Estimates, from a fitted model

For each compound: ML-estimated electrical resistivity [μΩ cm]; ML-estimated Debye temperature Θ_D [K]; ML-estimated volume modulus [GPa]; ML-estimated heat of formation [eV/atom]; ML-estimated thermal conductivity [W/(m K)]
Co0.8Fe0.2N1.007 | 72 460 210 -0.05 25
AlB2Pd2 | 34.5 391 190 -0.41 28
CRuV2 | 27.6 563 260 -0.44 37
Ce0.95Tb0.05 | 97 136 21 -0.08 9
MoAs22 | 121 278 46 -0.02 3.3
Rh2Ga2PrC (No. 139) | 75 290 140 -0.66 13
FeSbRh | 52 277 130 -0.29 18
Zr4Pt2O | 385 204 180 -1.55 2.3
Ni16Zr6Si7 | 216 412 180 -0.78 5.8
CoLiGe | 55 352 65 -0.32 18
PtGdO2 | 38.5 278 150 -2.45 24
RuFe5YGe6 | 133 428 150 -0.32 2.9
La2Ge | 216 211 50 -0.72 3.5
Ge6Al6Zr | 63 378 90 -0.24 14
Co3Ge2S2 | 257 409 120 -0.38 3.0
Mo0.87Ta0.13 | 6.8 428 260 -0.09 120
LaNb4Ge5C2Se2 | 120 351 130 -0.69 9
CsSr3N | 117 114 12 -0.39 5.0
RuAl2Li | 18.3 459 120 -0.50 49
CoGa4Y | 31.4 377 100 -0.51 26
Pt3Zn7 | 14.3 283 130 -0.44 54
Cr2.94Mo0.06Ga | 88 480 140 -0.12 11
SnNi2 | 27.4 309 160 -0.23 30
MnCu2P | 68 327 110 -0.24 13
Ag2Te9Ge14 | 129 205 43 -0.08 1.6
Fe7Ti6 | 28.9 502 180 -0.22 42
MoRh4 | 22.0 447 280 -0.16 39
PrZnS | 69 291 72 -1.51 13
Zn3Tb2Ti4C3 | 63 410 120 -0.60 16
K0.4Cs0.6Au2 (No. 194) | 35.4 127 40 -0.31 21
Rh2Fe5Si | 68 380 170 -0.28 15
Cu5Li2Ge4 | 11.8 332 90 -0.14 65